Estimates for ideal, clean interfaces

Task: estimate the ML-r2SCAN+rVV10 result for Pnma LaGaO3 (100)/F-43m SiGe (110).
Answer: work of separation per unit area 2.02 J/m2

Task: estimate the ML-r2SCAN+rVV10 result for Imm2 Cu2SnTe3 (121)/Fm-3m ThSe (100).
Answer: work of separation per unit area 1.13 J/m2